Estimates from a network trained on simulations for materials that may not exist (not calculations)

ML-r2SCAN run on Cr1 Ir2 Mn2 Rh3 Ru4 [P3m1] finished: E_form = -0.12 eV per atom